Please note that all values here are machine-learned estimates of the indicated method's results, not actual calculations or measurements. Some random noise has been added.

For the segregation energy (dopant energy at the best interface site minus that inside the semiconductor) for S at an interstitial site at the interface of Si(110) with an overlayer of PtSn4 (remark: an idealized interface), the ML-r2SCAN value is -1.65 eV.
Result for N on a host lattice site at the plane of contact between NbGe2 (CrSi2 type) and Si(110) (remark: an idealized interface), ML-r2SCAN level, energy of segregation (dopant at the optimal interface site minus dopant in the semiconductor): -2.73 eV.
Result for an interface between amorphous Sc0.8Y0.2O1.5 and Si(001) containing a single Pt interstitial (remark: an idealized interface; a learned potential made the glass), ML-r2SCAN level, bulk-to-interface segregation energy: about -1.0 eV.
With exchange and correlation described by ML-r2SCAN, the best-site segregation energy for the Au interstitial sitting between the amorphous Hf0.5Zr0.5O1.45N0.36 film and the Si(001) surface (remark: an idealized interface; a learned potential made the glass) is -1.47 eV.
Density functional theory with ML-r2SCAN puts the interface segregation energy (lowest-energy interface site minus semiconductor bulk site) for an interface between HfN and Si(110) containing an extra Cr atom between lattice sites (remark: an idealized interface) at -2.5 eV.
Turning to substitutional Ga at the interface of Si(111) with an overlayer of PdGe (remark: an idealized interface), the ML-r2SCAN dopant segregation energy amounts to -0.8 eV.
For reference, the ML-r2SCAN segregation energy per atom (most stable interface position minus a position inside the semiconductor) for Zn at a site normally held by Si at the interface that Si(110) forms with Nb (remark: an idealized interface) is -2.11 eV.
ML-r2SCAN puts the segregation energy per atom (most stable interface position minus a position inside the semiconductor) for a single Na interstitial placed at the PdSn3 (relaxed from COD 1536193)-on-Si(001) interface (remark: an idealized interface) at about -1.8 eV.
The segregation energy per dopant atom for an interstitial N atom in the interfacial region of TaGe2/Si(001) (remark: an idealized interface), according to ML-r2SCAN, is about -1.7 eV.
For Sn occupying one Si site at the Zr5Ge3 (Mn5Si3 type)/Si(111) interface (remark: an idealized interface), the ML-r2SCAN segregation energy (negative when the best interface site is more stable than a site inside the semiconductor) is -0.1 eV.
With exchange and correlation described by ML-r2SCAN, the segregation energy (energy change on moving the dopant from inside the semiconductor to its most stable interface site) for Cu at an interstitial site at an interface site in the NbGe2/Si(110) stack (remark: an idealized interface) is about -1.96 eV.
For reference, the ML-r2SCAN segregation energy per atom (most stable interface position minus a position inside the semiconductor) for Ru at an interstitial site at the plane of contact between CuAl and Si(111) (remark: an idealized interface) is -2.50 eV.
For an interface between HfGa3 (relaxed from COD 1522705) and Si(110) containing one Na atom in an interstitial position (remark: an idealized interface), ML-r2SCAN gives the segregation energy per atom (most stable interface position minus a position inside the semiconductor) as -1.19 eV.
The ML-r2SCAN value of the interface segregation energy (referenced to the dopant inside the semiconductor, negative if the best interface site attracts it) for the S_i defect at the interface between Cr3Si (A15) and SiGe(001) (remark: an idealized interface) is about -1.7 eV.
The ML-r2SCAN dopant segregation energy (best interface site relative to the semiconductor interior, negative if the interface is preferred) for interstitial Sc at an interface site in the TaB2 (AlB2 type)/Si(111) stack (remark: an idealized interface) is about -2.2 eV.
Evaluating the energy of segregation (dopant at the optimal interface site minus dopant in the semiconductor) for Co at an interstitial site at an interface site in the alpha-FeSi2 (tetragonal)/Si(001) stack (remark: an idealized interface) with ML-r2SCAN gives -2.6 eV.
For an interface between Yb and Si(110) containing Bi on a host lattice site (remark: an idealized interface), we find the ML-r2SCAN best-site segregation energy (interface minus semiconductor interior) to be -2.2 eV.
We consider substitutional As at the Si(111) face beneath a layer of NbB (remark: an idealized interface), for which the ML-r2SCAN segregation energy (minimum dopant energy over interface sites minus its energy within the semiconductor) is about -0.6 eV.
